Calculated results with some random noise added

At the approximate HSE06 level, the In_Zn-N_O pair in wurtzite ZnO shows a binding energy associated with In_Zn(+1) + N_O(-1) → In_Zn–N_O(0) of 0.64 eV.
According to approximate HSE06, F on O's site next to Zr on La's site in hexagonal La2O3 in P-3m1 (remark: a level of Zr_La(0) may be missing) has an energy lowering upon pairing, F_O(+1) + Zr_La(0) → F_O–Zr_La(+1) of -0.34 eV.
At the approximate HSE06 level, the nearest-neighbour configuration of a vacant O site and a single Al atom replacing Hf in polar orthorhombic HfO2 in Pca21 shows a (+1/0) level measured from the valence band maximum of 3.8 eV.
At the approximate HSE06 level, migration of interstitial Na in ZnTe in F-43m (zinc-blende, charge +1) shows a migration barrier (in all three dimensions) of 1.3 eV.
According to approximate HSE06, Fe substituting for Ga and Al occupying one Ga site side by side in β-Ga2O3 has a binding energy (attraction positive) for Al_Ga(0) + Fe_Ga(+1) → Al_Ga–Fe_Ga(+1) of -0.04 eV.
According to approximate HSE06, a single As atom replacing Si immediately neighbouring substitutional Mg on the Si site in quartz (SiO2) in P3221 (remark: the host may rearrange around Mg_Si(0)) has a binding energy with pair and constituents neutral of 3.75 eV.
According to approximate HSE06, Ga on As's site next to a vacancy of As in zinc-blende GaAs (remark: Ga_As–v_As can rearrange into a lower defect) has an energy of the +1/0 transition below the conduction band bottom of 0.88 eV.
According to approximate HSE06, the As_Si-S_C complex in 4H-SiC has a charge-conserving binding energy for As_Si(+1) + S_C(+1) → As_Si–S_C(+2) of -0.14 eV.